Estimates, from a fitted model

# ML-estimated coefficient of thermal conductivity [W m⁻¹ K⁻¹]; ML-estimated hardness [GPa]
LuDyLi2F8: 3.71 2.59
Gd2.98Pb0.02Sc5O12: 3.53 10.2
CuBr2O6: 2.11 2.30
Pb1.9Ba0.1O: 4.86 1.66
RhAg3Fe3Cl15: 0.93 1.26
As2Be0.25Mg0.75Sn: 3.13 3.94
Ca0.7Sr0.3F2: 4.05 1.81
Ga5La3O12: 4.62 10.2